Surrogate-model predictions

When a H_i-Cu_i pair in m-HfO2 is calculated with ML-estimated DFT-HSE06, the binding energy (Fermi energy at the conduction band edge, energy released on pairing) is 0.15 eV.
When an Y_B-B_N pair in hexagonal BN is calculated with ML-estimated DFT-HSE06, the binding energy (B_N²⁻ + Y_B⁰ -> (B_N–Y_B)²⁻, energy released on pairing) is 1.01 eV.
We ran ML-estimated DFT-HSE06 on a V_Zr-Mg_Zr pair in monoclinic ZrO2 (P21/c) and found that its binding energy (Mg_Zr²⁻ + V_Zr²⁻ -> (Mg_Zr–V_Zr)⁴⁻, energy released on pairing) is 0.16 eV.
When a Cr_i-Ga_Si pair in β-Si3N4 is calculated with ML-DFT-HSE06, the binding energy (Fermi energy at the valence band edge, energy released on pairing) is 1.48 eV.
When a H_i-Si_Zn pair in cubic ZnTe (F-43m) is calculated with ML-estimated DFT-HSE06 (remark: shallow levels aren't counted), the (1-/1+) level relative to the valence band maximum is 1.65 eV.
We ran ML-predicted DFT-HSE06 on Al on Y's site next to P on O's site in cubic Y2O3 (Ia-3) and found that its binding energy (Al_Y⁰ + P_O¹⁺ -> (Al_Y–P_O)¹⁺, energy released on pairing) is 1.57 eV.
When a H_i-Ca_Mo pair in 2H-MoS2 is calculated with estimated DFT-HSE06, the binding energy (Ca_Mo¹⁻ + H_i¹⁺ -> (Ca_Mo–H_i)⁰, energy released on pairing) is 1.14 eV.
When a K_i-Li_Si pair in α-quartz SiO2 (P3221) is calculated with ML-DFT-HSE06 (remark: shallow levels aren't counted), the (2-/1-) level relative to the valence band maximum is 3.94 eV.
We ran surrogate DFT-HSE06 on a Co_i-La_Ga pair in zinc-blende GaAs and found that its binding energy (La_Ga⁰ + Co_i¹⁺ -> (La_Ga–Co_i)¹⁺, energy released on pairing) is 0.15 eV.
We ran ML-estimated DFT-HSE06 on a Fe_i-V_In pair in c-In2O3 (remark: shallow levels aren't counted) and found that its (1-/1+) level relative to the valence band maximum is 1.69 eV.
We ran ML-DFT-HSE06 on a Be_Zn-Al_Zn pair in zincite (ZnO) and found that its binding energy (Al_Zn¹⁺ + Be_Zn⁰ -> (Al_Zn–Be_Zn)¹⁺, energy released on pairing) is -0.02 eV.
When vacancy-mediated vanadium diffusion on the C sublattice in 4H-SiC (P63mc) (+2 charge state) is calculated with ML-DFT-r2SCAN, the migration barrier is 5.43 eV.
When a Li_i-Si_As pair in B3 AlAs is calculated with ML-DFT-HSE06, the binding energy (Si_As¹⁻ + Li_i¹⁺ -> (Si_As–Li_i)⁰, energy released on pairing) is 0.51 eV.
When a N_i-Hf_Be pair in bromellite (BeO) is calculated with surrogate DFT-HSE06, the binding energy (Hf_Be²⁺ + N_i²⁺ -> (Hf_Be–N_i)⁴⁺, energy released on pairing) is -2.52 eV.
We ran estimated DFT-HSE06 on a Si_C-Cl_C pair in diamond (C) (remark: shallow levels aren't counted) and found that its (1-/0) level relative to the valence band maximum is 4.28 eV.
We ran ML-DFT-HSE06 on In on Ga's site next to interstitial Mn in zinc-blende GaSb (F-43m) and found that its binding energy (In_Ga⁰ + Mn_i¹⁺ -> (In_Ga–Mn_i)¹⁺, energy released on pairing) is 0.11 eV.
We ran ML-estimated DFT-HSE06 on a C_i-Ag_Ge pair in zinc-blende Si0.5Ge0.5 (an ordered alloy) and found that its binding energy (Fermi energy at the valence band edge, energy released on pairing) is 1.13 eV.
We ran ML-predicted DFT-HSE06 on C on Al's site next to a vacancy of N in wurtzite AlN (P63mc) and found that its binding energy (neutral pair from neutral constituents, energy released on pairing) is 3.46 eV.
We ran ML-predicted DFT-HSE06 on a Ti_Sn-B_Sn pair in rutile SnO2 (remark: shallow levels aren't counted) and found that its (1+/2+) level relative to the valence band maximum is 0.32 eV.
When As on N's site next to W on Ga's site in wurtzite GaN (P63mc) is calculated with ML-predicted DFT-HSE06, the binding energy (As_N⁰ + W_Ga³⁺ -> (As_N–W_Ga)³⁺, energy released on pairing) is 0.3 eV.
When As interstitial migration in α-quartz GeO2 (P3121) (+1 charge state) is calculated with ML-DFT-r2SCAN, the migration barrier is 0.98 eV.
When a K_i-Ga_W pair in 2H-WS2 is calculated with ML-DFT-HSE06, the binding energy (neutral pair from neutral constituents, energy released on pairing) is 2.11 eV.
When Al on Mg's site next to interstitial vanadium (V, which isn't a vacancy) in MgO (Fm-3m) is calculated with ML-estimated DFT-HSE06, the binding energy (Al_Mg¹⁺ + vanadium_i⁰ + 2 e⁻ -> (Al_Mg–vanadium_i)¹⁻, energy released on pairing) is 0.78 eV.
We ran surrogate DFT-HSE06 on Fe interstitial migration in rutile TiO2 (P42/mnm) (+2 charge state) and found that its migration barrier is 0.94 eV.
We ran ML-estimated DFT-HSE06 on a H_i-Zr_Hf pair in hafnon (HfSiO4) (remark: shallow levels aren't counted) and found that its (2-/1-) level relative to the valence band maximum is 6.55 eV.
We ran ML-estimated DFT-HSE06 on a Si_Zn-Al_Zn pair in zinc-blende ZnS and found that its binding energy (Fermi energy at the conduction band edge, energy released on pairing) is 0.23 eV.
We ran surrogate DFT-HSE06 on Ni migration by the interstitial mechanism in SrTiO3 (I4/mcm) (tetragonal, charge +2) and found that its migration barrier is 1.47 eV.
When a H_i-Si_O pair in monoclinic InGaZnO4 (P2/m) (an ordered alloy) is calculated with ML-estimated DFT-HSE06 (remark: shallow levels aren't counted), the (1-/1+) level relative to the valence band maximum is 2.05 eV.
We ran ML-estimated DFT-HSE06 on a V_Hf-N_O pair in monoclinic ordered Hf0.5Zr0.5O2 (Pc) (an ordered alloy) and found that its binding energy (N_O¹⁻ + V_Hf²⁻ -> (N_O–V_Hf)³⁻, energy released on pairing) is 1.56 eV.
We ran surrogate DFT-HSE06 on Al on Ge's site next to In on Ge's site in diamond-cubic Ge (Fd-3m) and found that its binding energy (Al_Ge¹⁻ + In_Ge¹⁻ + 2 h⁺ -> (Al_Ge–In_Ge)⁰, energy released on pairing) is -0.12 eV.
We ran ML-DFT-HSE06 on C on O's site next to Sr on Al's site in alpha-Al2O3 (R-3c) and found that its binding energy (C_O¹⁻ + Sr_Al¹⁻ -> (C_O–Sr_Al)²⁻, energy released on pairing) is -0.61 eV.
We ran ML-estimated DFT-HSE06 on a Ti_Si-S_O pair in zircon-type ZrSiO4 (remark: shallow levels aren't counted) and found that its (2-/1-) level relative to the valence band maximum is 6.02 eV.